Surrogate-model predictions

1. wurtzite beryllium oxide, $\mathrm{Hf_{Be}}$–$\mathrm{V_{Be}}$ center: ML-predicted HSE binding energy (positive if they attract) (between neutral defects) 12.37 eV
2. 4H-silicon carbide (P6$_{3}$mc), $\mathrm{O_{C}}$–$\mathrm{Sc_{Si}}$ center: ML-HSE (remark: shallow levels aren't counted) transition level above valence band (+1/0) 2.52 eV
3. Si (Fd-3m), Mn migration by the vacancy mechanism, diamond-cubic, on Si's site, paired with a vacancy of Si, charge +1: ML-estimated r²SCAN migration barrier 1.39 eV
4. α-alumina, $\mathrm{P_{Al}}$–$\mathrm{V_{O}}$ center: ML-predicted HSE (remark: shallow levels aren't counted) transition level below conduction band (+2/0) 3.35 eV
5. wurtzite AlN (P63mc), Mn on Al's site next to interstitial Mn: surrogate HSE binding energy (positive if they attract) (Mn_Al(+1) + Mn_i(+2) → Mn_Al–Mn_i(+3)) 0.74 eV
6. monoclinic zirconia, $\mathrm{Fe_{Zr}}$–$\mathrm{La_{Zr}}$ center: ML-predicted HSE binding energy (positive if they attract) (Fermi level at the host's own trapped hole's level) 0.45 eV
7. wurtzite GaN (P63mc), Sr on Ga's site next to Zn on Ga's site: surrogate HSE binding energy (positive if they attract) (Fermi level at mid-gap) -0.41 eV
8. zinc selenide, $\mathrm{V_{Zn}}$–$\mathrm{Cu_{i}}$ center: estimated HSE binding energy (positive if they attract) (v_Zn(-2) + Cu_i(+1) → v_Zn–Cu_i(-1)) 1.54 eV
9. gallium phosphide, $\mathrm{As_{Ga}}$–$\mathrm{Na_{Ga}}$ center: ML-estimated HSE (remark: shallow levels aren't counted) transition level below conduction band (+1/0) 2.19 eV
10. alpha-quartz SiO2 (P3221), P on Si's site next to Y on Si's site: estimated HSE (remark: shallow levels aren't counted) transition level below conduction band (+2/+1) 7.65 eV
11. polar orthorhombic hafnium oxide (Pca2$_{1}$), $\mathrm{Lu_{Hf}}$–$\mathrm{Sr_{Hf}}$ center: estimated HSE (remark: shallow levels aren't counted) transition level above valence band (+1/0) 0.58 eV
12. zinc-blende SiGe (F-43m), Pd on Si's site next to interstitial F, an ordered alloy: surrogate HSE (remark: shallow levels aren't counted) transition level above valence band (-1/-2) 0.87 eV
13. bixbyite indium oxide (Ia$\bar{3}$), $\mathrm{La_{In}}$–$\mathrm{F_{i}}$ center: ML-HSE binding energy (positive if they attract) (La_In(0) + F_i(-1) → La_In–F_i(-1)) 0.56 eV
14. SnO2 (P42/mnm), C migration by the interstitial mechanism, rutile, charge 0: ML-estimated HSE migration barrier 1.57 eV
15. monoclinic gallium oxide, $\mathrm{Mg_{Ga}}$–$\mathrm{Y_{Ga}}$ center: surrogate HSE binding energy (positive if they attract) (Fermi level at the host's own trapped hole's level) 0.24 eV
16. cuprite cuprous oxide (Pn$\bar{3}$m), $\mathrm{B_{i}}$ migration, q=+3: ML-r²SCAN migration barrier 0.86 eV